Estimates from a network trained on simulations for materials that may not exist (not simulated directly):

CoAl12 (I4/mmm)
functional: ML-r²SCAN
plasma frequency: 6.05 eV

orthorhombic Mn5La2B4 (Fmmm)
functional: ML-r²SCAN
plasma frequency: 2.34 eV

rhombohedral Rh12LaC6 (R-3m)
functional: ML-r²SCAN
plasma frequency: 3.09 eV

Mg5ZrO5 (C2/m)
functional: ML-r²SCAN
plasma energy in r2SCAN: 3.11 eV

orthorhombic AuCd4Te3 (Pmmm)
functional: ML-r²SCAN+rVV10
plasma frequency: 4.04 eV

trigonal Fe3Ge9Pd4Au8 (P-3)
functional: ML-r²SCAN
plasma frequency: 3.04 eV

cubic Pt4ErLa (F-43m)
functional: ML-r²SCAN
plasma frequency: 3.37 eV

monoclinic Zn2Fe5V3 (Cm)
functional: ML-r²SCAN
plasma frequency: 2.57 eV

tetragonal InHfSb (I4/mmm)
functional: ML-r²SCAN+rVV10
plasma frequency: 4.64 eV

tetragonal Pt3Ag14Ni9Ba (P4/mmm)
functional: ML-r²SCAN
plasma frequency: 3.89 eV

rhombohedral Pb3Rh3Pd5Co2Y (R3m)
functional: ML-r²SCAN
plasma frequency: 2.96 eV

tetragonal Pt9Pd2Ni (P4/mmm)
functional: ML-r²SCAN
plasma frequency: 5.90 eV

cubic Hg9Ag2Ni3Sc3Mg3 (Pm-3m)
functional: ML-r²SCAN
plasma frequency: 4.25 eV

orthorhombic Pt3Mg (Cmmm)
functional: ML-r²SCAN
plasma frequency: 6.44 eV

tetragonal Ni2FeMgAs4 (P-4m2)
functional: ML-r²SCAN
plasma frequency: 3.30 eV

tetragonal Sc7Ge6Pd21Pt3 (P4/mmm)
functional: ML-r²SCAN
plasma frequency: 2.68 eV